Q: What does ML-r2SCAN+rVV10 with HSE06 band edges give for N on the Cl site (N_Cl) in SbNCl2 in Cmc21 (at the chemical potential limit most favorable to the defect) (remark: further charges may be stable)?
A: The formation energy with Fermi level in mid gap is 3.07 eV.

Q: What does ML-r2SCAN with HSE06 band edges give for O-site Cl (Cl_O) in V2RbAsO8 in P-3 (at the chemical potential limit most favorable to the defect) (remark: further charges may be stable)?
A: The formation energy with Fermi level in mid gap is 0.87 eV.

Task: estimate the ML-r2SCAN with HSE06 band edges result for La on Sr's site in K2SrP4O12 in I-4 (in the growth that favours it most) (remark: further charges may be stable).
Answer: formation energy with Fermi level in mid gap -0.19 eV

Task: estimate the ML-r2SCAN+rVV10 with HSE06 band edges result for a Na vacancy defect (v_Na) in AlCdNaSe3 in Cm (at the chemical potential limit most favorable to the defect) (remark: further charges may be stable).
Answer: formation energy with Fermi level in mid gap 0.34 eV

Q: What does ML-r2SCAN with HSE06 band edges give for Sn-site Nb (Nb_Sn) in SnZn2SiAs4 in I-4 (at the chemical potential limit most favorable to the defect) (remark: further charges may be stable)?
A: The formation energy with Fermi level in mid gap is 1.97 eV.

Q: What does ML-r2SCAN with HSE06 band edges give for Se vacancy in GdIn3Bi3HSe10 in P-1 (in the growth that favours it most) (remark: further charges may be stable)?
A: The formation energy with Fermi level in mid gap is 0.92 eV.

Q: What does ML-r2SCAN+rVV10 with HSE06 band edges give for In-site Zn (Zn_In) in InCuCaTe3 in P1 (at the chemical potential limit most favorable to the defect) (remark: further charges may be stable)?
A: The formation energy with Fermi level in mid gap is 0.16 eV.

Task: estimate the ML-r2SCAN with HSE06 band edges result for O-site Cl (Cl_O) in Zn3CaO4 in Cm (at the chemical potential limit most favorable to the defect) (remark: further charges may be stable).
Answer: formation energy with Fermi level in mid gap -0.79 eV

Task: estimate the ML-r2SCAN with HSE06 band edges result for W on Nb's site in CsNbB2O6 in Pmn21 (in the growth that favours it most) (remark: further charges may be stable).
Answer: formation energy with Fermi level in mid gap -1.23 eV

Task: estimate the ML-r2SCAN with HSE06 band edges result for interstitial Ge in Hf3GeO8 in I-42m (in the growth that favours it most) (remark: further charges may be stable).
Answer: formation energy with Fermi level in mid gap 5.65 eV

Q: What does an ML model of the study of a defect (r2SCAN, against HSE06's band edges) give for Pr on Cu's site in Cu2ZnGeTeS3 in Cm (remark: further charges may be stable)?
A: The defect's formation energy in mid-gap, under the growth that favours it is 3.16 eV.

Task: estimate the ML model of the study of a defect (r2SCAN, against HSE06's band edges, with one trapped carrier's self-interaction removed) result for interstitial N in Al2SnO5 in Cmcm (remark: further charges may be stable).
Answer: defect's formation energy in mid-gap, under the growth that favours it 5.17 eV

Task: estimate the ML-r2SCAN with HSE06 band edges result for Si on Ga's site in CuGaSe2 in I-42d (in the growth that favours it most) (remark: further charges may be stable).
Answer: formation energy with Fermi level in mid gap 0.53 eV

Task: estimate the ML model of the study of a defect (r2SCAN, against HSE06's band edges, with one trapped carrier's self-interaction removed) result for Te-site N (N_Te) in AlAc3Te6 in Cmc21 (remark: further charges may be stable).
Answer: defect's formation energy in mid-gap, under the growth that favours it 2.61 eV

Q: What does an ML model of the study of a defect (r2SCAN+rVV10, against HSE06's band edges) give for the Li interstitial (Li_i) in RhIn3O6 in C2/c (remark: further charges may be stable)?
A: The defect's formation energy in mid-gap, under the growth that favours it is 1.12 eV.

Task: estimate the ML-r2SCAN with HSE06 band edges result for S on the O site (S_O) in Gd5O2NS4 in C2/m (at the chemical potential limit most favorable to the defect) (remark: further charges may be stable).
Answer: formation energy with Fermi level in mid gap 1.75 eV

Q: What does ML-r2SCAN with HSE06 band edges give for a Bi vacancy defect (v_Bi) in WZr3Bi6O18 in P1 (at the chemical potential limit most favorable to the defect) (remark: further charges may be stable)?
A: The formation energy with Fermi level in mid gap is 1.56 eV.

Task: estimate the ML-r2SCAN with HSE06 band edges result for vanadium-site Ti (Ti_V) in TlVO9S2 in P212121 (at the chemical potential limit most favorable to the defect) (remark: further charges may be stable).
Answer: formation energy with Fermi level in mid gap 1.59 eV

Task: estimate the ML-r2SCAN with HSE06 band edges result for Li on the In site (Li_In) in Cu2In3Li4SbS10 in C2/c (at the chemical potential limit most favorable to the defect) (remark: further charges may be stable).
Answer: formation energy with Fermi level in mid gap 0.46 eV

Q: What does ML-r2SCAN with HSE06 band edges give for Si-site P (P_Si) in calcium metasilicate (CaSiO3) in P-1 (at the chemical potential limit most favorable to the defect) (remark: further charges may be stable)?
A: The formation energy with Fermi level in mid gap is 0.20 eV.

Q: What does ML-r2SCAN+rVV10 with HSE06 band edges give for a Ga vacancy defect (v_Ga) in GaBiSe3 in Ama2 (at the chemical potential limit most favorable to the defect) (remark: further charges may be stable)?
A: The formation energy with Fermi level in mid gap is 1.16 eV.

Q: What does an ML model of the study of a defect (r2SCAN, against HSE06's band edges) give for Ga-site Mg (Mg_Ga) in gallium(III) nitride (GaN) in P63mc (remark: further charges may be stable)?
A: The defect's formation energy in mid-gap, under the growth that favours it is 0.83 eV.

Q: What does ML-r2SCAN+rVV10 with HSE06 band edges give for As on Se's site in Bi2Se3 in R-3m (in the growth that favours it most) (remark: further charges may be stable)?
A: The formation energy with Fermi level in mid gap is 0.62 eV.

Task: estimate the ML-r2SCAN with HSE06 band edges result for Sn-site Sb (Sb_Sn) in Sn2Al3CuSe2 in P-4m2 (at the chemical potential limit most favorable to the defect) (remark: further charges may be stable).
Answer: formation energy with Fermi level in mid gap 0.72 eV

Q: What does ML-r2SCAN with HSE06 band edges give for Li-site Zn (Zn_Li) in TaLi5O5 in C2/m (at the chemical potential limit most favorable to the defect) (remark: further charges may be stable)?
A: The formation energy with Fermi level in mid gap is -0.08 eV.

Task: estimate the ML-r2SCAN with HSE06 band edges result for In-site Ga (Ga_In) in InIrZrMg in F-43m (at the chemical potential limit most favorable to the defect) (remark: further charges may be stable).
Answer: formation energy with Fermi level in mid gap 0.10 eV

Q: What does ML-r2SCAN with HSE06 band edges give for a N vacancy defect (v_N) in La3ONS2 in C2/m (at the chemical potential limit most favorable to the defect) (remark: further charges may be stable)?
A: The formation energy with Fermi level in mid gap is -0.47 eV.

Task: estimate the ML model of the study of a defect (r2SCAN, against HSE06's band edges) result for Si-site Ge (Ge_Si) in KSi2P3 in C2/c (remark: further charges may be stable).
Answer: defect's formation energy in mid-gap, under the growth that favours it 0.05 eV

Q: What does an ML model of the study of a defect (r2SCAN, against HSE06's band edges) give for the I interstitial (I_i) in PdTiGe in F-43m (remark: further charges may be stable)?
A: The defect's formation energy in mid-gap, under the growth that favours it is 5.18 eV.

Q: What does ML-r2SCAN with HSE06 band edges give for Al on the Sc site (Al_Sc) in AlScSr2O5 in Ima2 (at the chemical potential limit most favorable to the defect) (remark: further charges may be stable)?
A: The formation energy with Fermi level in mid gap is 0.23 eV.

Q: What does ML-r2SCAN+rVV10 with HSE06 band edges give for Sb on the Ga site (Sb_Ga) in Ga2AlSb3 in Cc (at the chemical potential limit most favorable to the defect) (remark: further charges may be stable)?
A: The formation energy with Fermi level in mid gap is 1.69 eV.

Q: What does ML-r2SCAN with HSE06 band edges give for Al on Pb's site in K2Pb(SO4)2 in R-3m (in the growth that favours it most) (remark: further charges may be stable)?
A: The formation energy with Fermi level in mid gap is 1.95 eV.